Estimated by a model fitted to DFT

Formula  System  Functional  Charge-neutral pair binding energy [eV]
3C-SiC  Ru at a site normally held by C directly beside Sn on the C sublattice  surrogate HSE06  0.2